This document contains no calculations or measurements, only machine-learned estimates of what each named method would give. Some random noise has been added.

In the case of Sb at a substitutional site next to a Mn interstitial in Si-I, the E$_{b}$ for neutral defects (isolated defects minus complex) from estimated HSE06 is about 0.37 eV.
Estimated r2SCAN+rVV10 puts the relaxed separation energy per unit area for the Rh(111)-on-CoSi(001) interface carrying S at 0.40 monolayer coverage (remark: this method has passed no lab check, and failed one on pairs that react) at about 1.54 J/m².
The estimated HSE06 result for the vacancy-dopant cluster binding energy (amount by which the neutral cluster lies below all its isolated neutral parts) of the dopant-decorated vacancy Sb2B2V in silicon (Si) is 4.73 eV.
Modelling a Hf_{Ge}-Pdᵢ pair in zincblende SiGe (ordered alloy phase) with estimated HSE06, one finds that the complex binding energy (neutral pair from neutral constituents, positive = bound) is 1.92 eV.
Using estimated HSE06, we find that the pair binding energy (energy cost of separating the pair) for neutral pair from neutral constituents for the (Hf_i–C_F) defect complex in fluorite calcium fluoride is about 6.32 eV.
With the estimated HSE06 functional, the E<sub>bind</sub> (neutral pair from neutral constituents, energy released on pairing) for the Mo<sub>Ge</sub>-S<sub>i</sub> complex in diamond-cubic Ge works out to 1.1 eV.
